* FGeSe (No. 198): ML-LDA estimated energy gap 0.1 eV
* AlPNi₄·2H₂O (No. 14): ML-HSE06 estimated energy gap 0.0 eV
* Ho₄PtCd (No. 216), (110)-oriented surface: ML-r²SCAN E_ads of NH₃ (r2SCAN) -1.2 eV
* Li₂S(111) on a BaMg₂Sb₂(0001) substrate: ML-r2SCAN+rVV10 with HSE06 band edges valence band step from BaMg₂Sb₂ to Li₂S -2.3 eV
* SbRuO₄ (No. 14): ML-r²SCAN (remark: without LO-TO splitting) ω_max(Γ) 748 1/cm
* ZrSe₄ (No. 15), (20-1)-oriented surface, from the bulk band edges: ML-r2SCAN+rVV10 ionization potential 5.2 eV
* amorphous Ag15Ge31Se37S17: ML-r2SCAN+rVV10 (remark: a learned potential made the glass) material density 4.9 g/cm3
* amorphous B64Li29Ge7 oxide: ML-r2SCAN+rVV10 (remark: a learned potential made the glass) material density 2.3 g/cm3
* AuZn on GaN(000-1): ML-r²SCAN interface energy per unit area 1.1 J/m²
* diarsenic pentoxide (No. 12), V_As (q = 0) defect, As-rich: ML-r2SCAN+rVV10 formation enthalpy 8.7 eV
* K(110)/Mo-ended MoC(0001) (tungsten carbide structure): ML-r2SCAN+rVV10 (remark: this method failed a lab check) ideal work of separation 1.0 J/m²
* Y(0001)/LaGaO₃(100) (orthorhombic perovskite structure): ML-r2SCAN+rVV10 with HSE06 band edges n-type Schottky barrier 1.2 eV